ML estimates for possibly hypothetical materials (not simulated directly)

Calculations on amorphous Sn58Ga22Si20 oxide with ML-r²SCAN with HSE06's shift (remark: a learned potential made the glass; this method failed a lab check) yield a refractive index at 633 nm of 1.913.
With ML-HSE06 + spin-orbit coupling, we obtain for the AlAs1−xSbx (x = 0.875)/InxGa1−xSb (x = 0.625) heterojunction grown on In0.25Al0.75As(001) a predicted first layer's gap of 1.05 eV.
Calculations on Sr2AgBr5 (C2/c) with ML-DFT (r2SCAN) yield a r2SCAN gap without the coupling of 3.33 eV.
Calculations on Po24H12Pb3C2O15 (P21) with ML-r²SCAN and r²SCAN+rVV10 yield a refractive index of 3.04.